Approximate values from a learned model for known or invented materials.

A (311)-oriented surface of cubic Fe2MoAl (space group Fm-3m) was studied in ML-r²SCAN, where its work function φ equals 4.10 eV.
Within ML-r²SCAN+rVV10, amorphous Ta2O5–TiO2–WO3–Bi2O3 (51.2 mol% Ta2O5, 26.8 mol% TiO2, 15.7 mol% WO3, 6.3 mol% Bi2O3) (remark: a learned potential made the glass) is found to have a material density of 6.97 g/cc.
Within ML-r²SCAN, orthorhombic Hf6Ag5Pt (space group Cmmm) is found to have a G-modulus of 41.8 GPa.
Within ML-r²SCAN, the interchange of one Co atom and one Mo atom in orthorhombic MoCoGa (space group Pnma) (charge: 0) is found to have an antisite pair formation energy (nearby sites) of 1.45 eV.
Within ML-r²SCAN+U, a (10-11)-oriented surface of rhombohedral YMgAuO3 (space group R3m) is found to have an IP of 4.51 eV.
Within ML-HSE06, the (10-10) surface of KLaFe(CAs)6 (space group P-31c) (from the bulk band edges) is found to have an IP of 4.96 eV.
the NiTe2–monolayer Bi2Se3 interface was studied in ML-r²SCAN+rVV10, where its unrelaxed W_sep equals 0.29 J m⁻².
Within ML-r²SCAN+rVV10 with HSE06 band edges, the V_O defect in rhombohedral AsSbO3 (space group R3m) (in the growth that favours it most) (remark: further charges may be stable) is found to have a formation energy with the Fermi level at midgap of 1.30 eV.
amorphous SiO2/HfO2 with a mixed-oxide dipole layer (75% Ba, 25% Sm) was studied in ML-r²SCAN (remark: a learned potential made the glass; this method failed a lab check; the HfO2 is largely crystalline), where its ΔV_T equals -1.187 V.
Within ML-r²SCAN with HSE06 band edges, the V_N defect in tetragonal BeGeN2 (space group I-4m2) (remark: further charges may be stable) is found to have an ε(1+/0) − E_v of 3.00 eV.
the Pb (001)/Al2SiO5 (001) (andalusite type) interface was studied in ML-r²SCAN+rVV10 with HSE06 band edges, where its barrier height Φ_Bn equals 3.33 eV.
ZnCrNi7 (space group I4mm) was studied in ML-r²SCAN, where its G-modulus equals 95 GPa.
monolayer MoSe2 on Tl(10-10) was studied in ML-r²SCAN+rVV10 with HSE06 band edges (remark: this method failed a lab check), where its barrier height Φ_Bn equals 0.39 eV.
tetragonal Hf2ZrNi4Bi2Sb2 (space group I-42m) was studied in ML-r²SCAN (remark: without LO-TO splitting), where its highest-frequency Γ mode without LO–TO splitting equals 236 cm-1.
BL MgBr2 was studied in ML-r²SCAN+rVV10 (remark: this method failed a lab check), where its work of separation equals 0.175 J m⁻².
Within ML-r²SCAN with HSE06 band edges, the Ga_Hg defect in cubic Ga2HgAs2S (space group Fd-3m) (in the growth that favours it most) (remark: further charges may be stable) is found to have a formation energy with the Fermi level at midgap of -0.04 eV.